Estimates, from a fitted model

# ML-estimated band gap [eV]; ML-estimated enthalpy of formation [eV/atom]; ML-estimated total thermal conductivity [W/(m K)]; ML-estimated Debye temperature [K]
TaEuNd₂O₇: 3.3, -3.60, 1.66, 400
Mg₀.₉₃Zn₀.₀₇S: 5.0, -1.69, 3.75, 510
TlHg₃As₂Cl₂.₉₅I₀.₀₅: 1.9, -0.54, 0.464, 140
Co₀.₉₅Zn₀.₀₅KO₂: 1.4, -1.52, 5.5, 360
ZnS0.02Se0.98 [F-43m]: 2.7, -0.86, 10.0, 280
AlBa₂PN₄: 3.5, -1.27, 3.57, 390
Cu₃ZrLiTe₄: 1.7, -0.60, 1.88, 190
Cs₂ZnGe₃Te₇.₉₂S₀.₀₈: 1.1, -0.48, 0.57, 140
Nb₁₁Cu₅O₃₀: 1.8, -2.45, 2.33, 420
Sn0.3Ca0.7S: 2.3, -1.81, 1.72, 330
Nb₀.₀₈P₁.₉₂O₅: 3.3, -2.28, 4.95, 450
Eu3Ag9Bi9PtS23: 0.9, -0.60, 0.458, 190
MnSr₂Ge₂Se₆O: 2.4, -1.29, 0.87, 210
FeN2SeS1.8O0.2Cl5: 2.3, -0.29, 1.31, 170
Mn3SnC2N6: 2.7, -0.24, 4.81, 380
Hg3Se4PBr: 2.3, -0.29, 0.395, 140
NiC₂O₁.₄Se₀.₆N₂: 2.9, -0.24, 4.21, 270
rhombohedral Bi₂Te₁.₇₇S₁.₂₃ [No. 166]: 0.25, -0.23, 0.94, 170
Mn₆Sc₂Te₆S₃: 1.0, -0.97, 1.36, 220
Pb₅Sc₆CdS₁₅: 1.6, -1.43, 1.03, 260
cubic Cs₀.₀₈Rb₀.₉₂EuH₃ [No. 221]: 2.2, -0.51, 2.65, 220
Rb₂VAg₀.₉Tl₀.₁S₄: 1.8, -1.01, 0.72, 170
Ga1.75Fe0.25O3: 3.5, -2.16, 6.7, 560
monoclinic Sr₂Rb₂Te₃ [No. 14]: 2.9, -1.59, 1.01, 150